ML estimates for materials that may not exist (not first-principles results):

When a fcc Au(100)/α-SrTa2O6(100) Schottky contact is calculated with ML-r2SCAN+rVV10 with HSE06 band edges (remark: this method failed a lab check), the electron barrier is 1.04 eV.
When BeC4CuTi3 [R-3m, rhombohedral] is calculated with ML-r2SCAN, the resistivity at 300 K is 30.4 μΩ cm.
We ran ML-r2SCAN on MnCo13Mo2 [Pm-3m] (remark: without LO-TO splitting) and found that its top optical phonon is 311 cm⁻¹.
We ran ML-r2SCAN+rVV10 on Si26Ge3H6C29 [Cccm, orthorhombic] (temperature: 300) and found that its mean lattice thermal conductivity with one isotope of each element at 300 K by the Boltzmann equation in r2SCAN is 91 W/(m K).
When an As vacancy (VAs) in As4In2Sr3 [C2/c, monoclinic] is calculated with ML-DD-RSH-CAM (remark: further charges may be stable), the transition level above valence band (0/-1) is 0.91 eV.
When Rb2Ag2NpTe4 [P-1] is calculated with ML-r2SCAN+rVV10, the energy of formation is -0.92 eV per atom.
When ML antimonene contacted by Ru(0001) is calculated with ML-r2SCAN+rVV10, the unrelaxed work of separation is 1.94 J/m².
We ran ML-r2SCAN on LaZrTaO6 [R-3c] and found that its estimated band gap is 4.73 eV.
We ran ML-r2SCAN on a learned potential's paths on V_Si migration in Si7SnTi8 [P-1, triclinic] (path: the easiest) and found that its migration barrier is 0.94 eV.
We ran ML-r2SCAN on Ir8LaSr3 [R3m, rhombohedral] and found that its energy of formation is -0.44 eV per atom.
When the interface of β-Al0.75In0.5Ga0.75O3 with β-Ga2O3, pseudomorphic on β-Al1.25Ga0.75O3(010) is calculated with an ML model of a dielectric-dependent hybrid with spin–orbit coupling (remark: this method failed a lab check), the hole barrier from the first layer into the second is 0.14 eV.
We ran ML-r2SCAN+rVV10 on a dilute Mo solute in Sc [R-3m] and found that its heat of solution from its element is 0.99 eV.